Within ML-r2SCAN+rVV10, the rock-salt KI (100)/hexagonal AlN (11-20) interface (remark: this method failed a lab check) is found to have a work of separation of 0.4 J/m².
F-43m GaAs(110) on P-4m2 InGaAs2(100) [zincblende (110)] was studied in ML-r2SCAN+rVV10 (remark: this method failed a lab check), where its work of separation equals 1.5 J/m².
Within ML-r2SCAN+rVV10, the cubic FeCo (110)/trigonal GaAsO4 (0001) interface (remark: this method failed a lab check) is found to have a work of separation of 1.8 J/m².
Within ML-r2SCAN+rVV10, the TiO2 (110) (P4_2/mnm)/orthorhombic Cr3C2 (001) interface (remark: this method failed a lab check) is found to have a work of separation of 2.2 J/m².
Within ML-r2SCAN+rVV10, the trigonal CaI2 (0001)/orthorhombic Sb2Se3 (100) interface (remark: this method failed a lab check) is found to have a work of separation of 0.2 J/m².
Within ML-r2SCAN+rVV10, Cmcm Ta3N5(110) on I-42d CaGeN2(110) (remark: this method failed a lab check) is found to have a work of separation of 2.0 J/m².
Within ML-r2SCAN+rVV10, the orthorhombic Co2Si (001)/monoclinic Zn3Mo2O9 (001) interface (remark: this method failed a lab check) is found to have a work of separation of 1.3 J/m².
the tetragonal Ta2Ni (110)/cubic C (100) interface was studied in ML-r2SCAN+rVV10 (remark: this method failed a lab check), where its work of separation equals 5.6 J/m².
Within ML-r2SCAN+rVV10, the rhombohedral Ni3Se2 (01-12)/post-perovskite CaPtO3 (110) interface (remark: this method failed a lab check) is found to have a work of separation of 1.7 J/m².
the β-SiB3 (010)/orthorhombic Cu3Sn (100) interface was studied in ML-r2SCAN+rVV10 (remark: this method failed a lab check), where its work of separation equals 2.5 J/m².
the fluorite-type NiSi2 (110)/tetragonal CuGaSe2 (101) interface, coincidence cell 2 was studied in ML-r2SCAN+rVV10 (remark: this method failed a lab check), where its work of separation equals 0.9 J/m².
Within ML-r2SCAN+rVV10, the fcc Al (100)/orthorhombic PdSe2 (001) interface (remark: this method failed a lab check) is found to have a work of separation of 1.0 J/m².
the cubic CdS (100)/orthorhombic Gd3GaO6 (110) interface was studied in ML-r2SCAN+rVV10 (remark: this method failed a lab check), where its work of separation equals 0.9 J/m².
Within ML-r2SCAN+rVV10, F-43m AlAs(100) on Fm-3m Li2Se(111) (remark: this method failed a lab check) is found to have a work of separation of 0.8 J/m².
Within ML-r2SCAN+rVV10, P-3m1 Sb2Te(0001) on Fm-3m PtSn2(111) (remark: this method failed a lab check) is found to have a work of separation of 0.6 J/m².
the orthorhombic CoB (001)/tetragonal Cu2ZnGeSe4 (001) interface was studied in ML-r2SCAN+rVV10 (remark: this method failed a lab check), where its work of separation equals 1.5 J/m².